{"compound": "Pd4Al5Cu", "space_group": "P4/mmm, tetragonal", "method": "ML-r²SCAN", "smallest principal value of unscreened ħω_p [eV]": 6.40}
{"compound": "LaSc2ZrO", "space_group": "P4/mmm, tetragonal", "method": "ML-r²SCAN", "smallest principal value of unscreened ħω_p [eV]": 2.90}
{"compound": "ScTiTe4", "space_group": "P2/m, monoclinic", "method": "ML-r2SCAN+rVV10", "smallest principal value of unscreened ħω_p [eV]": 2.29}
{"compound": "Mg4Pd2Si5", "space_group": "P2/m", "method": "ML-r²SCAN", "smallest principal value of unscreened ħω_p [eV]": 4.18}
{"compound": "Ir4Bi3", "space_group": "I4/mmm, tetragonal", "method": "ML-r²SCAN", "smallest principal value of unscreened ħω_p [eV]": 2.37}
{"compound": "CaGaSi3Mo5Ir2", "space_group": "P4/nmm", "method": "ML-r²SCAN", "smallest principal value of unscreened ħω_p [eV]": 1.54}
{"compound": "Ba3Ag4Al4", "space_group": "P21/c", "method": "ML-r²SCAN", "smallest principal value of unscreened ħω_p [eV]": 2.04}
{"compound": "YMn2Al15Co5", "space_group": "P21/m, monoclinic", "method": "ML-r²SCAN", "smallest principal value of unscreened ħω_p [eV]": 1.52}
{"compound": "NiMn2", "space_group": "I4/mcm, tetragonal", "method": "ML-r²SCAN", "smallest principal value of unscreened ħω_p [eV]": 3.11}
{"compound": "Y8SbP3S4", "space_group": "R-3m, rhombohedral", "method": "ML-r2SCAN+rVV10", "smallest principal value of unscreened ħω_p [eV]": 3.87}
{"compound": "Sr2C", "space_group": "P-3m1, trigonal", "method": "ML-r2SCAN+rVV10", "smallest principal value of unscreened ħω_p [eV]": 1.82}
{"compound": "La4Ni2GaRh4", "space_group": "C2/m", "method": "ML-r²SCAN", "smallest principal value of unscreened ħω_p [eV]": 2.24}
{"compound": "Zn3Mg7Ag4", "space_group": "C2/m, monoclinic", "method": "ML-r²SCAN", "smallest principal value of unscreened ħω_p [eV]": 6.25}
{"compound": "Zn2TiSi", "space_group": "Cmcm", "method": "ML-r²SCAN", "smallest principal value of unscreened ħω_p [eV]": 2.72}
{"compound": "ZrUMn2B4Au2", "space_group": "Pm, monoclinic", "method": "ML-r²SCAN", "smallest principal value of unscreened ħω_p [eV]": 1.85}
{"compound": "Pd2InSb", "space_group": "P-62c, hexagonal", "method": "ML-r²SCAN", "smallest principal value of unscreened ħω_p [eV]": 4.68}
{"compound": "Ca2IrIn3", "space_group": "R-3m, rhombohedral", "method": "ML-r²SCAN", "smallest principal value of unscreened ħω_p [eV]": 4.33}
{"compound": "CuAgB", "space_group": "R-3m, rhombohedral", "method": "ML-r²SCAN", "smallest principal value of unscreened ħω_p [eV]": 3.84}
{"compound": "Au3Cr4P4", "space_group": "Immm, orthorhombic", "method": "ML-r²SCAN", "smallest principal value of unscreened ħω_p [eV]": 1.68}
{"compound": "HfNiCuSi2", "space_group": "I-4m2, tetragonal", "method": "ML-r²SCAN", "smallest principal value of unscreened ħω_p [eV]": 4.17}
{"compound": "CaLu2Zn", "space_group": "R3m", "method": "ML-r2SCAN+rVV10", "smallest principal value of unscreened ħω_p [eV]": 1.78}
{"compound": "Ti2SnHf2", "space_group": "P4/mbm, tetragonal", "method": "ML-r²SCAN", "smallest principal value of unscreened ħω_p [eV]": 2.16}
{"compound": "Al8NiAu2", "space_group": "C2/m, monoclinic", "method": "ML-r²SCAN", "smallest principal value of unscreened ħω_p [eV]": 4.79}
{"compound": "Sr2Pt", "space_group": "R-3m, rhombohedral", "method": "ML-r²SCAN", "smallest principal value of unscreened ħω_p [eV]": 2.29}